Crystal; Symmetry; Functional; IR intensity of the most intense mode [km/mol]
zinc scandium oxide (Zn₂Sc₂O₅); C2/c, no. 15; ML-DFT (r2SCAN); 1604
RaSrHfCu₂S₅; Pc, no. 7; ML-r2SCAN+rVV10 and r2SCAN; 626
InNiSbF6; P3; ML-r2SCAN+U+rVV10 and HSE06; 823
VSeF₃; P2₁/c, no. 14; ML-r2SCAN+U and HSE06; 435
nickel tin oxide (Ni₆SnO₈); Fm-3m, no. 225; ML-DFT (r2SCAN); 4622
KLiN₂H₄S₂O₆; P-1, no. 2; ML-DFT (r2SCAN); 1029
SnP₂S₆; R3, no. 146; ML-r2SCAN+rVV10 and r2SCAN; 1303
Sr5V3Se12F; P63/m; ML-DFT (r2SCAN); 1197
Ca4Al3CrSiBO14; P1; ML-r2SCAN+U and HSE06; 1585
CdGa4P4Se; R3m; ML-DFT (r2SCAN); 1415
Na₄Cu₃S₃IO₄; Pnma, no. 62; ML-r2SCAN+U and HSE06; 794
SrCaSi₂N₄; P4mm, no. 99; ML-DFT (r2SCAN); 2976
Cs5Sr3AcS3F8; Pnma; ML-DFT (r2SCAN); 806
SrCd3O4; Cmmm; ML-DFT (r2SCAN); 1480
KSrYW₂O₉; P1, no. 1; ML-DFT (r2SCAN); 1545
Y₄N₂O₃; Pnnm, no. 58; ML-DFT (r2SCAN); 2737
CsNaAsH; P3m1; ML-DFT (r2SCAN); 294
Ag₃SiF₇; Cm, no. 8; ML-DFT (r2SCAN); 603
K9Rb6Ta5O20; P-3; ML-DFT (r2SCAN); 4248
La3Ti2AlO10; P21/c; ML-DFT (r2SCAN); 2275
LiGe₂N₃; Cmc2₁, no. 36; ML-DFT (r2SCAN); 1144
CaAl₂Ge₂Te₈; Pnma, no. 62; ML-DFT (r2SCAN); 524
Mg2Co3O8; P-1; ML-r2SCAN+U and HSE06; 2009
potassium cerium phosphide (K₂CeP₂); P-3m1, no. 164; ML-DFT (r2SCAN); 1774